Estimates, from a fitted model

For each compound: ML-estimated Young's modulus [GPa]; ML-estimated bulk modulus [GPa]
LaYRh7: 156 160
SrCaAuC: 62 56
C$_6$MoSiZr$_6$: 341 200
LuFe$_{4.27}$Si$_{7.73}$: 279 170
Ni4Bi9.35Sn2.65: 60 61
CrGe2: 206 120
Sc$_3$W: 98 80
YRu$_4$In$_8$: 142 110
Sr$_2$Ga$_2$O$_5$: 130 110
Cr$_{0.97}$P$_{0.03}$N$_{0.97}$: 443 270
Nb$_{0.1}$Ti$_{4.932}$Si$_{2.592}$Al$_{0.376}$: 229 140
Ba8Cu2.86Ge43.14: 72 53
Co$_{2.8}$Sn$_{1.2}$N$_{0.86}$: 182 180
Ta$_{0.17}$Zr$_{0.83}$C: 439 240
YbMn$_4$Al$_8$: 172 100
CaCo$_2$Ir$_{14}$: 391 300
S0.03V0.97Si2: 338 170
GdGa$_4$Si: 103 78
praseodymium dititanate (Pr$_2$Ti$_2$O$_7$): 218 170
Zr$_3$GeC$_2$ (space group P6$_3$/mmc): 281 180
FeNiSn: 131 120
Ti$_{0.36}$Ta$_{0.43}$V$_{0.21}$C$_{0.2}$Si$_{0.8}$: 309 180
Y0.95Sm0.05 (space group R-3m): 61 41
VCr$_2$: 228 220